Surrogate-model predictions.

ML-r2SCAN+rVV10 with HSE06 band edges predicts that Bi (0001)/Sr-ended SrHfO$_{3}$ (010) (orthorhombic perovskite type) has an n-type Schottky barrier height of 3.57 eV. ML-r2SCAN+rVV10 with HSE06 band edges gives Rh(111) on CaTiO3(100) (orthorhombic perovskite structure) an n-type Schottky barrier height of 0.44 eV. ML-r2SCAN+rVV10 with HSE06 band edges predicts that Pt3Sn(111) on HfGeO4(001) (scheelite structure) has an n-type Schottky barrier height of 2.15 eV. ML-r2SCAN+rVV10 with HSE06 band edges predicts that Os (0001)/Mg$_{2}$SiO$_{4}$ (100) (olivine type) has an n-type Schottky barrier height of 3.66 eV. ML-r2SCAN+rVV10 with HSE06 band edges predicts that AgMg(110) on PbF2(110) (fluorite structure) has an n-type Schottky barrier height of 1.65 eV. ML-r2SCAN+rVV10 with HSE06 band edges gives Tl (0001)/Sc$_{2}$Si$_{2}$O$_{7}$ (110) (thortveitite type) an n-type Schottky barrier height of 1.53 eV. ML-r2SCAN+rVV10 with HSE06 band edges predicts that Cu3Au(111) on La2SiO5(−101) (X1 oxyorthosilicate structure) has an n-type Schottky barrier height of 3.01 eV. ML-r2SCAN+rVV10 with HSE06 band edges predicts that Li (110)/YF$_{3}$ (010) (β-YF3 type) has an n-type Schottky barrier height of 2.21 eV. ML-r2SCAN+rVV10 with HSE06 band edges predicts that Al$_{3}$Sc (111)/CaO (001) (rock salt type) has an n-type Schottky barrier height of 1.85 eV. ML-r2SCAN+rVV10 with HSE06 band edges gives Cu (001)/TeO$_{2}$ (101) (paratellurite type) an n-type Schottky barrier height of 1.52 eV. ML-r2SCAN+rVV10 with HSE06 band edges gives Al$_{3}$Sc (111)/PbWO$_{4}$ (101) (scheelite type) an n-type Schottky barrier height of 1.38 eV. ML-r2SCAN+rVV10 with HSE06 band edges gives Pt$_{3}$Sn (111)/C (110) (diamond structure) an n-type Schottky barrier height of 4.10 eV. ML-r2SCAN+rVV10 with HSE06 band edges predicts that NiAl (110)/CuAlO$_{2}$ (01$\bar{1}$2) (delafossite type) has an n-type Schottky barrier height of 1.75 eV. ML-r2SCAN+rVV10 with HSE06 band edges gives Tl (0001)/CaTiO$_{3}$ (001) (orthorhombic perovskite type) an n-type Schottky barrier height of 0.26 eV. ML-r2SCAN+rVV10 with HSE06 band edges gives Pt (001)/Li$_{3}$PO$_{4}$ (010) (lithiophosphate type) an n-type Schottky barrier height of 4.92 eV. ML-r2SCAN+rVV10 with HSE06 band edges predicts that Ir (001)/LaAlO$_{3}$ (11$\bar{2}$0) (rhombohedral perovskite type) has an n-type Schottky barrier height of 2.15 eV. ML-r2SCAN+rVV10 with HSE06 band edges predicts that Hf (0001)/InTaO$_{4}$ (010) (wolframite type) has an n-type Schottky barrier height of 1.10 eV. ML-r2SCAN+rVV10 with HSE06 band edges gives Ta(110) on CdF2(111) (fluorite structure) an n-type Schottky barrier height of 0.19 eV. ML-r2SCAN+rVV10 with HSE06 band edges predicts that Ru (0001)/SiC (110) (zinc blende structure) has an n-type Schottky barrier height of 0.75 eV. ML-r2SCAN+rVV10 with HSE06 band edges gives Sb (0001)/MgF$_{2}$ (100) (rutile type) an n-type Schottky barrier height of 2.56 eV. ML-r2SCAN+rVV10 with HSE06 band edges gives Fe (110)/LaAlO$_{3}$ (11$\bar{2}$0) (rhombohedral perovskite type) an n-type Schottky barrier height of 1.36 eV. ML-r2SCAN+rVV10 with HSE06 band edges gives Ni(001) on Sr2TiO4(001) (K2NiF4 structure) an n-type Schottky barrier height of 0.56 eV. ML-r2SCAN+rVV10 with HSE06 band edges predicts that La (001)/ZrO$_{2}$ (001) (tetragonal zirconia structure) has an n-type Schottky barrier height of 0.81 eV. ML-r2SCAN+rVV10 with HSE06 band edges predicts that Fe (110)/SnO$_{2}$ (100) (rutile type) has an n-type Schottky barrier height of -0.39 eV.